Estimates, from a fitted model

# ML-estimated average volume per atom [Å³]
Mn2ZnAs2H2O9 | 11.45
HoSb3 | 26.8
Ca3In2N4 | 15.56
BaTi2Co2O8 (I41/acd) | 11.70
Na2BaSiO4 | 14.33
Co2H6C6BrN9 | 12.96
Eu2Mn2SiO8 | 11.90
AsCV2.76Zr0.24 (Cmcm) | 12.51
MgBAsO5 | 10.91
Cs4SnS4 | 37.4
V2Se2O11 | 12.94
Ga2DyNi | 17.22
Cu0.18In0.82Cr2Se4 | 21.8
Al2O19Sc6Sr7 (P63/mmc) | 13.84
Li3K9Nd3Ga7O21 | 15.11
Na10H8TeSBrCl3 | 18.80
NiP2S6 | 20.6
Dy2H4Te3O12 | 12.28
LiAlS3Br4O6 | 21.1
Ca2Ga2GeH2S8 (I-4) | 20.5
Yb7Ni6 (R-3m) | 19.90
LiH6C4PO4 | 9.72
LiGa0.8In0.2Te2 | 29.7
InPH5BrO5 | 12.23